Estimates, from a fitted model

# ML-estimated energy gap [electron-volts]; ML-estimated volume per atom [Å³]; ML-estimated Vickers hardness [gigapascals]
In2La3Se7I: 1.76 27.8 2.22
Li5SbS2.85Se0.15I2: 2.54 24.0 1.10
Na2Zn1.96Mn0.04S3: 3.22 20.7 1.59
YbNdTe0.45Se2.55: 1.22 27.0 2.37
Cu1.44Li0.56SnS3 [Cc, monoclinic]: 1.34 20.3 2.65
Mg2SiAg4Se6: 2.01 23.9 1.71
HgSe0.02S0.98 [P3121]: 1.91 23.8 1.02
Al0.01Ga0.99N: 3.38 11.48 16.0
HfS1.8Te0.2: 1.11 23.6 2.33
CdBiN2I: 1.72 21.4 2.07
BaZnSnSe4: 2.28 30.2 1.90
AlAs0.04Sb0.96: 1.63 28.7 4.01
EuHfS3: 1.22 22.4 3.17
Pr2CdS4: 2.31 25.0 2.85
MnAsS: 1.18 17.96 3.38
La1.75Bi0.25S3: 1.98 24.4 2.65